Estimates for ideal, clean interfaces

With ML-predicted r²SCAN+rVV10, we obtain for InN(11-20) covered by rhombohedral BaTiO3(11-20) an interface separation energy of 0.91 J m-2. With ML-predicted r²SCAN+rVV10, we obtain for hexagonal NbN(10-10) covered by PtGe(001) an interface separation energy of 1.48 J m-2. With ML-predicted r²SCAN+rVV10, we obtain for SrCaSn(100) covered by ZrMo2(111) (remark: this method failed a lab check: work of separation) an interface separation energy of 1.92 J m-2. Calculations on Cmc21 Al4CO4(010) on Pm-3m CsPbBr3(100) with ML-predicted r²SCAN+rVV10 yield an interface separation energy of 0.72 J m-2. Calculations on SnF4(001) covered by Cu2CdGeSe4(001) with ML-predicted r²SCAN+rVV10 yield an interface separation energy of 0.32 J m-2. Calculations on Fm-3m Ag(100) on I-42d AgAlTe2(110) with ML-predicted r²SCAN+rVV10 (remark: this method failed a lab check: work of separation) yield an interface separation energy of 0.93 J m-2. With ML-predicted r²SCAN+rVV10, we obtain for Zn(0001)/MoSi-terminated Mo3Si(001) (A15 structure) (remark: this method has passed no lab check, and failed one on pairs that react) a work of interfacial separation per unit area of 2.53 J m-2. With ML-predicted r²SCAN+rVV10, we obtain for Ce(111)/N-terminated TaN(11−21) (ε-TaN structure) (remark: this method has passed no lab check, and failed one on pairs that react) a work of interfacial separation per unit area of 3.68 J m-2. With ML-predicted r²SCAN+rVV10, we obtain for Ga(010)/WO3(−101) (monoclinic tungsten trioxide structure) (remark: this method failed a lab check: a work of adhesion's change between two substrates) a work of interfacial separation per unit area of 0.89 J m-2. With ML-predicted r²SCAN+rVV10, we obtain for Th(111) covered by Cr3C2(001) an interface separation energy of 3.56 J m-2. With ML-predicted r²SCAN+rVV10, we obtain for NaHoS2(0001) covered by Ge2As2Te5(0001) an interface separation energy of 0.32 J m-2. Calculations on TaN(10-10) (P-6m2) covered by CaAg(111) with ML-predicted r²SCAN+rVV10 yield an interface separation energy of 1.79 J m-2. With ML-predicted r²SCAN+rVV10, we obtain for LaNi2(111) covered by Ru(10-10) an interface separation energy of 4 J m-2. With ML-predicted r²SCAN+rVV10, we obtain for CsAu(100) covered by MgSe(100) an interface separation energy of 0.43 J m-2. With ML-predicted r²SCAN+rVV10, we obtain for Rb2O(100) covered by Mo2N(001) (remark: this method failed a lab check: work of separation) an interface separation energy of 0.43 J m-2. Calculations on P-6m2 LiPd(10-10) on I4/mmm Pt2Si(112) with ML-predicted r²SCAN+rVV10 yield an interface separation energy of 3.58 J m-2. With ML-predicted r²SCAN+rVV10, we obtain for La2TiO5(100) covered by Mo(110) (remark: this method failed a lab check: work of separation) an interface separation energy of 1.81 J m-2. Calculations on LiBr(100) covered by TiAl(001) with ML-predicted r²SCAN+rVV10 (remark: this method failed a lab check: work of separation) yield an interface separation energy of 0.65 J m-2. With ML-predicted r²SCAN+rVV10, we obtain for BaMg2As2(10-11) covered by GeS(100) an interface separation energy of 0.49 J m-2. With ML-predicted r²SCAN+rVV10, we obtain for TiAl3(001) covered by HfMo2(100) an interface separation energy of 4.31 J m-2. Calculations on PrBr3(10-11) covered by Hf3Te2(001) with ML-predicted r²SCAN+rVV10 (remark: this method failed a lab check: work of separation) yield an interface separation energy of 0.2 J m-2. With ML-predicted r²SCAN+rVV10, we obtain for BiOBr(001) covered by Mg(0001) (remark: this method failed a lab check: work of separation) an interface separation energy of 0.26 J m-2. Calculations on AlF3(01-12) covered by ZrRu(110) with ML-predicted r²SCAN+rVV10 (remark: this method failed a lab check: work of separation) yield an interface separation energy of 1.04 J m-2. With ML-predicted r²SCAN+rVV10, we obtain for Fm-3m Rh(110) on P4132 Mo3Al2C(110) an interface separation energy of 5.52 J m-2.